Surrogate-model predictions

formula, method, remark, work of separation [J/m²]
I4/mcm Ta2Si(112) on R-3m Ba3V2O8(0001), ML-r²SCAN+rVV10, this method failed a lab check: work of separation, 1.08
La2O2Te (103) [I4/mmm]/KYS2 (10-14) [R-3m], ML-r²SCAN+rVV10, -, 1.12
HfW2 (111) [Fd-3m]/YbIn (111) [Pm-3m], ML-r²SCAN+rVV10, -, 4.08
RuAl (111) [Pm-3m]/LaSeF (0001) [P6_3/mmc], ML-r²SCAN+rVV10, this method failed a lab check: work of separation, 1.54
TaB (001) [Cmcm]/MnPd (101) [P4/mmm], ML-r²SCAN+rVV10, -, 3.84
Hf3Si2 (100) [P4/mbm]/Li (100) [Im-3m], ML-r²SCAN+rVV10, -, 2.13
P63mc CdSe(11-20) on I-42d CaGeN2(110), ML-r²SCAN+rVV10, -, 0.92
Rb2SnCl6 (111) [Fm-3m]/CaZn2P2 (0001) [P-3m1], ML-r²SCAN+rVV10, -, 0.34
CuPd(110) on MgF2(110) (rutile structure), ML-r²SCAN+rVV10, this method failed a lab check: a work of adhesion's change between two substrates, 0.61
Mo(110) on Ca-ended CaTiO3(010) (orthorhombic perovskite structure), ML-r²SCAN+rVV10, this method failed a lab check: a work of adhesion's change between two substrates, 1.36
Ti3SiC2 (0001) [P6_3/mmc]/Pt (110) [Fm-3m], ML-r²SCAN+rVV10, -, 5.91
Co2MnGe (100) [Fm-3m]/TiAl (110) [P4/mmm], ML-r²SCAN+rVV10, -, 5.33
ZrSi2 (021) [Cmcm]/AgYTe2 (101) [P-42_1m], ML-r²SCAN+rVV10, this method failed a lab check: work of separation, 0.99
Pt3Si (10-1) [C2/m]/SrRuO3 (100) [Pnma], ML-r²SCAN+rVV10, -, 2.57
PdCoO2 (0001) [R-3m]/La (0001) [P6_3/mmc], ML-r²SCAN+rVV10, -, 5.36
V5Si3 (100) [I4/mcm]/TiN (100) [Fm-3m], ML-r²SCAN+rVV10, -, 2.73
Ir2Si (001) [Pnma]/ZnGeP2 (110) [I-42d], ML-r²SCAN+rVV10, this method failed a lab check: work of separation, 2.83
Ar (110) [Fm-3m]/Cu2ZnGeS4 (001) [I-42m], ML-r²SCAN+rVV10, -, 0.15
Ni (100) [Fm-3m]/InVO4 (011) [Cmcm], ML-r²SCAN+rVV10, this method failed a lab check: work of separation, 1.8
MoB2 (10-14) [R-3m]/NdHg (100) [Pm-3m], ML-r²SCAN+rVV10, -, 3.01
PtCoO2 (01-12) [R-3m]/Ti (0001) [P6_3/mmc], ML-r²SCAN+rVV10, -, 5.23
Fm-3m Al(100) on Fm-3m NdN(100), ML-r²SCAN+rVV10, this method failed a lab check: work of separation, 1.3
Mo3Ge (110) [Pm-3n]/Al (110) [Fm-3m], ML-r²SCAN+rVV10, -, 4.68
interface between Fe (110) and Al-terminated Ti3AlC2 (0001), ML-r²SCAN+rVV10, "this method has passed no lab check, and failed one on pairs that react", 3.8